Machine-learning estimates (not first-principles results)

Calculations on CeH3NO7S (P4_1) with ML-r2SCAN+U yield a m*_DOS (electrons) of 35 m0.

With ML-r2SCAN+U+rVV10, we obtain for La2FeF8 (C2/m) a m*_DOS (electrons) of 21.7 m0.

Calculations on B9Br3H6N (P-1) with ML-r2SCAN+rVV10 yield a m*_DOS (electrons) of 2.48 m0.

Calculations on Ag2AlInSe4 (P1) with ML-r2SCAN+rVV10 yield a m*_DOS (electrons) of 0.136 m0.